Estimates from a network trained on simulations for materials that may not exist.

1. Al20.7Sc8.6Hf5.1Ga4.7O61 glass: ML-r2SCAN+rVV10 (remark: a learned potential made the glass) mass density (ρ) 4.58 g/cm³
2. Hf21.9Zr5.8Al5.1Si1.4O65.8 glass: ML-r2SCAN+rVV10 (remark: a learned potential made the glass) mass density (ρ) 7.80 g/cm³
3. Na–Al–Hf–O–N glass (23.1 at.% Na, 15.4 at.% Al, 12.8 at.% Hf, 25.3 at.% O and 23.4 at.% N): ML-r2SCAN+rVV10 (remark: a learned potential made the glass) mass density (ρ) 4.89 g/cm³
4. Si22.1Zn12.4Zr3O62.5 glass: ML-r2SCAN+rVV10 (remark: a learned potential made the glass) mass density (ρ) 3.29 g/cm³
5. Hf14.7Si10Ti6.3Ge2.3O66.7 glass: ML-r2SCAN+rVV10 (remark: a learned potential made the glass) mass density (ρ) 5.75 g/cm³
6. GaGeS glass (atomic ratio Ga:Ge:S = 17:30:53): ML-r2SCAN+rVV10 (remark: a learned potential made the glass) mass density (ρ) 3.60 g/cm³
7. GaTaB glass (atomic ratio Ga:Ta:B = 60:13:27): ML-r²SCAN (remark: a learned potential made the glass) mass density (ρ) 7.79 g/cm³
8. AsSb glass (atomic ratio As:Sb = 36:64): ML-r2SCAN+rVV10 (remark: a learned potential made the glass) mass density (ρ) 5.89 g/cm³
9. Pb25.2Ba12.6Bi4.7Te4.2O53.3 glass: ML-r2SCAN+rVV10 (remark: a learned potential made the glass) mass density (ρ) 7.11 g/cm³
10. Al31.2Mg11O57.8 glass: ML-r2SCAN+rVV10 (remark: a learned potential made the glass) mass density (ρ) 3.05 g/cm³
11. amorphous As68In18Al10Zn4 oxide: ML-r2SCAN+rVV10 (remark: a learned potential made the glass) mass density (ρ) 4.52 g/cm³
12. La22.4Al9.3Ti6.9O61.4 glass: ML-r2SCAN+rVV10 (remark: a learned potential made the glass) mass density (ρ) 5.32 g/cm³
13. Sn24.7Ge8.7O66.7 glass: ML-r2SCAN+rVV10 (remark: a learned potential made the glass) mass density (ρ) 6.00 g/cm³
14. Hf16.6Ta11.6Si3.1O68.6 glass: ML-r2SCAN+rVV10 (remark: a learned potential made the glass) mass density (ρ) 8.02 g/cm³
15. ZrTeSe glass (atomic ratio Zr:Te:Se = 36:28:36): ML-r2SCAN+rVV10 (remark: a learned potential made the glass) mass density (ρ) 5.47 g/cm³
16. Ta14.1Y7.5Si6.5Ba6.2O65.7 glass: ML-r2SCAN+rVV10 (remark: a learned potential made the glass) mass density (ρ) 6.04 g/cm³
17. Hf–Al–O–N glass (20.4 at.% Hf, 20.4 at.% Al, 34.9 at.% O and 24.3 at.% N): ML-r2SCAN+rVV10 (remark: a learned potential made the glass) mass density (ρ) 7.09 g/cm³
18. amorphous Si59Ti25Zr8N8 oxynitride with 33% N: ML-r2SCAN+rVV10 (remark: a learned potential made the glass) mass density (ρ) 3.28 g/cm³
19. Ta17.5Si11.7Sc1.5O69.3 glass: ML-r2SCAN+rVV10 (remark: a learned potential made the glass) mass density (ρ) 5.41 g/cm³
20. amorphous Si55Ca41W4 oxide: ML-r2SCAN+rVV10 (remark: a learned potential made the glass) mass density (ρ) 2.94 g/cm³
21. amorphous Ge80Ta14Zn6 oxide: ML-r2SCAN+rVV10 (remark: a learned potential made the glass) mass density (ρ) 4.40 g/cm³
22. Hf15.4Al14.7Si5.7O64.2 glass: ML-r2SCAN+rVV10 (remark: a learned potential made the glass) mass density (ρ) 6.09 g/cm³
23. amorphous Ge67Ti20Ni13 oxide: ML-r2SCAN+rVV10 (remark: a learned potential made the glass) mass density (ρ) 3.89 g/cm³
24. amorphous Hf42Si28Te20Ga10 oxide: ML-r2SCAN+rVV10 (remark: a learned potential made the glass) mass density (ρ) 5.99 g/cm³